Surrogate-model predictions

Crystal  Method  Remark  Work of separation [J/m²]
film of cubic Y2C3(110) on cubic NaCl(100)  ML-estimated r2SCAN+rVV10  this method failed a lab check: work of separation  0.69